Values estimated by a neural network for possibly hypothetical materials (not simulated directly)

Crystal, Space group, Case, Method, Remark, Result
O16 Pb1 Sn7, #38, "tin–lead anti-site defect pair, charge: 0", ML-r2SCAN, -, formation energy of a close antisite pair -0.15 eV
Ag1 As1 Ba1(10-12), #194, from the bulk band edges, ML-r2SCAN, -, E_vac − E_VBM 2.94 eV
HfC (100) contact to BaAl2O4 (0001), -, -, ML-r2SCAN+rVV10 with HSE06 band edges, this method failed a lab check, n-type barrier height 1.80 eV
copper cadmium germanium selenide, #121, Sb_Ge, ML-HSE06, further charges may be stable, (+1/0) charge transition level above the VBM 0.71 eV
amorphous Ti47Nb31Te22 oxide, -, -, ML-r2SCAN+rVV10, a learned potential made the glass, per-atom formation energy -2.68 eV/atom
Mg1 Mn1 N2(010), #33, -, ML-r2SCAN, -, electron work function 3.99 eV
In3 Ru2 Y6, #146, -, ML-r2SCAN, -, predicted band gap 0.00 eV
Cu1 La1 Ni3 Zn1, #38, -, ML-r2SCAN, -, formation energy per atom -0.29 eV/atom
Cu1 Ge1 Sc3 Se7, #173, -, ML-r2SCAN+rVV10, -, formation energy per atom -1.30 eV/atom
Cd3Y2Ge2Au4, R-3m, -, ML-r2SCAN+rVV10, -, shear elastic modulus 24.5 GPa
Ca6 Rh1 Sr1, #15, -, ML-r2SCAN, -, shear elastic modulus 10.0 GPa
Sc2ON2H2, P-3m1, -, ML-HSE06, -, predicted band gap 3.95 eV
amorphous Ga0.6Zr0.4O1.24N0.31 deposited on Ge, -, -, ML-r2SCAN with hybrid band edges, a learned potential made the glass; this method failed a lab check, conduction-band offset ΔEc (Ga0.6Zr0.4O1.24N0.31 minus Ge) 1.37 eV
amorphous Sn58Sb10Sc12Se20, -, -, ML-r2SCAN+rVV10, a learned potential made the glass, mass density ρm 5.66 g/cm^3
glassy Hf0.5Mg0.3Si0.2O1.7, -, -, ML-r2SCAN, a learned potential made the glass, εs 13.3
"glassy AlYTiSiOxNy (Al:Y:Ti:Si = 63:19:11:7, O:N = 79:21)", -, -, ML-r2SCAN+rVV10, a learned potential made the glass, mass density ρm 3.67 g/cm^3
Ni1 Rh1 V2, #139, -, ML-r2SCAN, -, formation energy per atom -0.29 eV/atom
thorium dinitride(201), #12, -, an ML model of the study of adsorption in HSE06 (starting from r2SCAN's structures), -, ΔE_H* (HSE06) -0.60 eV
"SiO2/HfO2 (amorphous, oxide dipole layer with Nb/Ta = 75/25)", -, -, ML-r2SCAN, a learned potential made the glass; this method failed a lab check; the HfO2 is largely crystalline, threshold voltage shift -0.232 V
BaCa3Ti4O12, P4/mmm, -, ML-HSE06, -, predicted band gap 3.40 eV
amorphous Y72Al19Zr9 oxynitride with 60% N, -, -, ML-r2SCAN, a learned potential made the glass, εs 20.5
"glassy LuZrOxNy (Lu:Zr = 75:25, O:N = 63:37)", -, -, ML-r2SCAN, a learned potential made the glass, εs 20.3
La2Pd4GeSb3, P-4m2, -, ML-r2SCAN, -, formation energy per atom -0.93 eV/atom
Ca1 Cl5 Mn1 Tl1, #15, -, ML-HSE06, -, predicted band gap 5.38 eV